Surrogate-model predictions

We ran ML-r2SCAN+rVV10 on Pnna tin tungstate (010) deposited on Pnnm iron diphosphide (010) and found that its work of separation is 0.8 J/m².
We ran ML-r2SCAN+rVV10 on P6_3/mmc strontium(10-11) deposited on Pm-3m barium zirconate (100) (remark: this method failed a lab check: work of separation) and found that its work of separation is 1.5 J/m².
When C2/m tantalum diantimonide (001) deposited on Fd-3m YNi2(100) is calculated with ML-r2SCAN+rVV10, the work of separation is 3 J/m².
When Pm-3m VIr3(100) deposited on Fd-3m NdPt2(110) is calculated with ML-r2SCAN+rVV10, the work of separation is 4.2 J/m².
We ran ML-r2SCAN+rVV10 on Pm-3m PdCu3(110) deposited on P-3m1 hafnium disulfide (0001) (remark: this method failed a lab check: work of separation) and found that its work of separation is 1.2 J/m².
When R-3c nickel carbide (01-12) deposited on P-3m1 calcium iodide (0001) is calculated with ML-r2SCAN+rVV10 (remark: this method failed a lab check: work of separation), the work of separation is 0.5 J/m².
When Fm-3m aluminum(110) deposited on R-3c nickel carbide (01-12) is calculated with ML-r2SCAN+rVV10, the work of separation is 4.3 J/m².
We ran ML-r2SCAN+rVV10 on Pnma NiGe(001) on Fm-3m KF(100) (remark: this method failed a lab check: work of separation) and found that its work of separation is 0.4 J/m².
We ran ML-r2SCAN+rVV10 on I4/mmm titanium trialuminide (101) deposited on Fm-3m cobalt disilicide (111) and found that its work of separation is 3.2 J/m².
When P-6m2 molybdenum monocarbide (11-20) deposited on P-62m tantalum nitride (10-10) is calculated with ML-r2SCAN+rVV10, the work of separation is 6.8 J/m².
We ran ML-r2SCAN+rVV10 on Pm-3m TmAu(110) deposited on P6_3/mmc chromium aluminum carbide (10-10) and found that its work of separation is 2.2 J/m².
When I4/m Zr5Te4(100) deposited on Pm-3m Sc3InN(110) is calculated with ML-r2SCAN+rVV10, the work of separation is 1 J/m².